crystal & symmetry & case & method & result \\
\hline
hexagonal BN(0001)/CaS(100) heterostructure & - & - & ML-r2SCAN+rVV10 with HSE06 band edges & barrier height for holes going from BN to CaS -1.43 eV \\
La2CoN3 & Pc & (110) surface & ML-r²SCAN & work function φ 2.65 eV \\
Sr4Ca8MnSn3Te16 & Cmm2 & (221) surface & ML-r2SCAN+rVV10 & E_surf 0.51 J/m2 \\
BAs(110) (zinc blende type)–Cu(001) interface & - & - & ML-r2SCAN+rVV10 with HSE06 band edges & electron injection barrier 1.50 eV \\